{"compound": "KTaO3/AgSbO3 on K0.5Na0.5NbO3(001)", "method": "an ML model of a dielectric-dependent hybrid + SOC", "remark": "this method failed a lab check", "barrier height for holes going from KTaO₃ to AgSbO₃ [eV]": -0.8}
{"compound": "Im-3m Li(111) on P63mc AlN(0001)A", "method": "ML-r2SCAN+rVV10 with HSE06 band edges", "remark": "this method failed a lab check", "electron Schottky barrier [eV]": 2.5}
{"compound": "MgTiSb2O8", "space_group": "Cmm2", "method": "ML-r2SCAN", "r2SCAN high-frequency relative permittivity": 4.4}
{"compound": "CsAlIn₂O₆(O₂)", "space_group": "P1, No. 1", "method": "ML-HSE06", "high-frequency dielectric constant": 2.8}
{"compound": "MgZnAl₄O₈", "space_group": "R3m, No. 160", "system": "magnesium interstitial migration, ion charge: 2, path: the easiest", "method": "ML-HSE06 on a learned potential's paths", "E_mig [eV]": 0.7}
{"compound": "AgZnPS₄", "space_group": "Pna2₁, No. 33", "system": "aluminum-for-zinc substitution, at the chemical potential limit most favorable to the defect", "method": "ML-r2SCAN with HSE06 band edges", "remark": "further charges may be stable", "formation energy (EF = Eg/2) [eV]": 0.9}
{"compound": "ZrSi2", "space_group": "P6222", "system": "(0001) surface", "method": "ML-RPBE", "CO adsorption energy (RPBE) [eV]": -1.4}
{"compound": "Ba₃SrAs₈H₁₆O₁₆", "space_group": "P1̄, No. 2", "method": "ML-r2SCAN and r2SCAN+rVV10", "static dielectric constant ε0": 7}